Learned estimates of DFT results for materials that may not exist:

With ML-r2SCAN meta-GGA, we obtain for the (112) surface of Ti4Pd5Al in Pmmm a WF of 4.3 eV.

With ML-HSE06 hybrid DFT, we obtain for melt-quenched amorphous Th13S87 (at.%) (remark: a learned potential made the glass) a predicted Eg excluding tail states of 2.8 eV.